Surrogate-model predictions

Calculations on Hf diffusing interstitially in 4H-SiC in P63mc (q = +2) with surrogate r2SCAN meta-GGA yield a migration barrier of 2.38 eV.